Sr2MgS3 (Pnma) by ML-r²SCANh (remark: without LO-TO splitting) → highest optical phonon frequency at Γ 385 cm^-1
tetragonal Cu8P(116) surface (I4/mmm, #139) by ML-DFT (r2SCAN) → E_ad of H using r²SCAN -0.39 eV